Q: What does ML-r2SCAN meta-GGA give for GeRh8Si2Zn (space group Pm)?
A: The ΔEf is -0.53 eV per atom.

Q: What does ML-r2SCAN meta-GGA give for OSc6Se2 (space group P2_1/c)?
A: The shear modulus of elasticity is 46.9 GPa.

Task: estimate the ML-r2SCAN with hybrid band edges result for amorphous Al0.6Ti0.4O1.7 on InAs (remark: a learned potential made the glass; this method failed a lab check).
Answer: electron injection barrier 2.63 eV

Task: estimate the ML-r2SCAN and r2SCAN+rVV10 result for ordered Zn0.25Hg0.25Cd0.5Se (space group I-42m).
Answer: total (electronic + ionic) dielectric constant 12.7